Within ML-r2SCAN meta-GGA, Mg2Cu3Ga4 (space group Fmmm) is found to have an imaginary part of the dielectric function at 633 nm of 29.
Within ML-r2SCAN meta-GGA, BaAuAl6 (space group P4/mmm) is found to have an imaginary part of the dielectric function at 633 nm of 21.
Within ML-r2SCAN meta-GGA, La3Nb3IrAg2 (space group P-62m) is found to have an imaginary part of the dielectric function at 633 nm of 22.
Zr6Mn5Ga2Fe3Ru4 (space group Immm) was studied in ML-r2SCAN meta-GGA, where its imaginary part of the dielectric function at 633 nm equals 27.